Learned estimates of DFT results for possibly hypothetical materials.

Au2Pt3PdGa4 (space group P-4m2, no. 115) by ML-r²SCAN => ρ0 × λ 13.5 ×10⁻¹⁶ Ω m²
Y4GeSnS2 (space group I-4m2) by ML-r²SCAN => Im ε_inter at ħω = 1.25 eV 14.5